Neural-network predictions for materials that may not exist (not first-principles results):

| Compound | Method | Remark | Static dielectric constant |
|---|---|---|---|
| amorphous Se88Co8Sr4 oxide | ML-DFT (r2SCAN) | a learned potential made the glass | 9.7 |
| a-Al0.45Si0.43Ti0.12O1.78 | ML-DFT (r2SCAN) | a learned potential made the glass | 6.69 |
| a-Te0.69Zr0.21Si0.1O2 | ML-DFT (r2SCAN) | a learned potential made the glass | 17.7 |
| amorphous Sn38Nb29Zn25Fe8 oxide | ML-DFT (r2SCAN) | a learned potential made the glass | 17.0 |
| a-Hf0.39Zr0.38Al0.23O1.89 | ML-DFT (r2SCAN) | a learned potential made the glass | 18.7 |
| amorphous Re0.91Hf0.05Zr0.04 alloy (3.424 g/cm3) | ML-DFT (r2SCAN) | a learned potential made the glass | 14.5 |
| a-Zn0.66Zr0.34O1.34 | ML-DFT (r2SCAN) | a learned potential made the glass | 17.7 |
| a-Si0.46La0.46Ti0.08O1.77 | ML-DFT (r2SCAN) | a learned potential made the glass | 14.4 |
| a-Y0.62Si0.33Mg0.05O1.64 | ML-DFT (r2SCAN) | a learned potential made the glass | 13.3 |
| a-Si0.89Te0.11Ox | ML-DFT (r2SCAN) | a learned potential made the glass | 4.49 |
| a-As0.37Ge0.26S0.19Te0.18 | ML-DFT (r2SCAN) | a learned potential made the glass | 16.1 |
| a-W0.68Zr0.17Al0.15O2.6 | ML-DFT (r2SCAN) | a learned potential made the glass | 10.0 |